Within ML-r2SCAN+rVV10, amorphous Ti37Hf32B31 oxide (remark: a learned potential made the glass) is found to have a mass density ρ<sub>m</sub> of 5.38 g/cm3.